Machine-learning estimates, not calculations

{"compound": "P63/mmc NiSb(10-11) on Fm-3m Rh(111)", "method": "ML-r²SCAN+rVV10", "separation work [J m⁻²]": 3.08}
{"compound": "PdHg (110)/K2S3 (010)", "method": "ML-r²SCAN+rVV10", "remark": "this method failed a lab check: work of separation", "separation work [J m⁻²]": 0.67}
{"compound": "Zr(0001) on PbWO4(101) (scheelite structure)", "method": "ML-r²SCAN+rVV10", "remark": "this method failed a lab check: a work of adhesion's change between two substrates", "ideal work of separation (W_sep) [J m⁻²]": 1.96}
{"compound": "Fd-3m HfW2(111) on Fm-3m LuS(100)", "method": "ML-r²SCAN+rVV10", "separation work [J m⁻²]": 2.53}
{"compound": "ZrNi3 (0001)/LaRh2 (111)", "method": "ML-r²SCAN+rVV10", "separation work [J m⁻²]": 3.43}
{"compound": "Pd (100)/MgSe2 (100)", "method": "ML-r²SCAN+rVV10", "remark": "this method failed a lab check: work of separation", "separation work [J m⁻²]": 1.97}
{"compound": "Pnma GeS(001) on I41/amd In2S3(001)", "method": "ML-r²SCAN+rVV10", "separation work [J m⁻²]": 0.24}
{"compound": "Mg2Ge (110)/Ag2SiS3 (001)", "method": "ML-r²SCAN+rVV10", "separation work [J m⁻²]": 0.8}
{"compound": "MnIr (110)/Ga (001)", "method": "ML-r²SCAN+rVV10", "separation work [J m⁻²]": 3.53}
{"compound": "LaZn5 (0001)/hexagonal Co (0001)", "method": "ML-r²SCAN+rVV10", "separation work [J m⁻²]": 3.23}
{"compound": "NdZn (110)/cubic GeTe (111)", "method": "ML-r²SCAN+rVV10", "remark": "this method failed a lab check: work of separation", "separation work [J m⁻²]": 1.67}
{"compound": "In (110)/Ag3PSe4 (010)", "method": "ML-r²SCAN+rVV10", "remark": "this method failed a lab check: work of separation", "separation work [J m⁻²]": 0.6}
{"compound": "HfC (100)/HfW2 (100)", "method": "ML-r²SCAN+rVV10", "separation work [J m⁻²]": 3.77}
{"compound": "Ir4Si5 (001)/Co2B (110)", "method": "ML-r²SCAN+rVV10", "separation work [J m⁻²]": 4.92}
{"compound": "YCu5 (10-10)/VB2 (10-11)", "method": "ML-r²SCAN+rVV10", "separation work [J m⁻²]": 3.01}
{"compound": "Zr2Ni (101)/Ca3V2O8 (201)", "method": "ML-r²SCAN+rVV10", "remark": "this method failed a lab check: work of separation", "separation work [J m⁻²]": 2.11}
{"compound": "Ir3Si4 (100)/MoB2 (10-11)", "method": "ML-r²SCAN+rVV10", "separation work [J m⁻²]": 3.94}
{"compound": "ScTaO4 (11-1)/Ba2ZnAs2 (010)", "method": "ML-r²SCAN+rVV10", "separation work [J m⁻²]": 0.75}
{"compound": "ScPt (110)/WSi2 (001)", "method": "ML-r²SCAN+rVV10", "separation work [J m⁻²]": 3.52}
{"compound": "tetragonal YSi2 (001)/ZrSiSe (001)", "method": "ML-r²SCAN+rVV10", "separation work [J m⁻²]": 0.4}
{"compound": "IrGe (001)/ScSb (100)", "method": "ML-r²SCAN+rVV10", "separation work [J m⁻²]": 1.57}
{"compound": "SrGa4 (101)/Nb2B3 (010)", "method": "ML-r²SCAN+rVV10", "separation work [J m⁻²]": 3.08}
{"compound": "Ti3AlC2 (0001)/hexagonal Co (10-10)", "method": "ML-r²SCAN+rVV10", "separation work [J m⁻²]": 4.82}
{"compound": "RuB2 (100)/NbAu2 (10-11)", "method": "ML-r²SCAN+rVV10", "separation work [J m⁻²]": 3.5}